- Sr2SnZrO6 (P21/c): ML-r²SCAN phonon contribution to the Helmholtz free energy (T = 200 K) 44.7 meV per atom
- HgScO2 (R-3m): ML-r²SCAN phonon contribution to the Helmholtz free energy (T = 200 K) 35.9 meV per atom
- selenium monosulfide (P212121): ML-r2SCAN+rVV10 phonon contribution to the Helmholtz free energy (T = 200 K) 4.1 meV per atom
- V9SnGe2Se7 (R-3m): ML-r2SCAN+rVV10 phonon contribution to the Helmholtz free energy (T = 200 K) 15.3 meV per atom
- CaY2Te4 (Pnma): ML-r2SCAN+rVV10 phonon contribution to the Helmholtz free energy (T = 200 K) -13.7 meV per atom
- Ag2Cr3TiS8 (R-3m): ML-r²SCAN phonon contribution to the Helmholtz free energy (T = 200 K) 22.6 meV per atom
- Ni2MgSb (P63/mmc): ML-r²SCAN phonon contribution to the Helmholtz free energy (T = 200 K) 11.4 meV per atom
- CaAl4As4Te (R3m): ML-r2SCAN+rVV10 phonon contribution to the Helmholtz free energy (T = 200 K) 18.8 meV per atom